Estimates, from a fitted model

# ML-estimated hardness [HV]
Si3Ni5 is 800
PdIr2 is 160
Fe2RhAl4 (Immm, #71) is 800
Hg0.99Cd0.01Te (F-43m) is 31
Ti0.4Nb0.6C is 3300
CaRe2 is 724
Sn21Zn25 is 220
Ti1.02S1.8Se0.2 is 180
Ho0.8Tb0.2 is 57
AsOsP2Te6 is 210
Ce3Tl5Zn3Co5 is 350
Nd0.1Cr4.9SiSe2 is 610
Ho3PO7 is 900
Tm5Al3 (P63/mcm) is 330
Sc2MnB2Ru5 (P4/mbm) is 1100
SbBr is 72